Crystal	Space group	Method	Result
Fm-3m SrO (100)/F-43m ZnSe (110) stack	-	ML-r2SCAN+rVV10 with HSE06 band edges	valence offset (film less substrate) -0.52 eV
GaAgCu2	Pmmn, No. 59	ML-DFT (r2SCAN)	plasma frequency 7.66 eV